Estimates, from a fitted model

# ML-estimated surface electron affinity [electronvolts]
hexagonal Zn1.85Sn0.15N2 [P6_3mc] 3.91
K2LiSb 1.84
potassium auride (KAu) 2.02
P0.97Se0.4S1.6 3.66
Sc4InC6N13 2.95
Cs2Tb3Fe3O10 2.17